Approximate values from a learned model for possibly hypothetical materials

When the 1L SnS2/Al(110) interface is calculated with ML-r2SCAN+rVV10, the Wad (unrelaxed) is 7.56 J/m^2.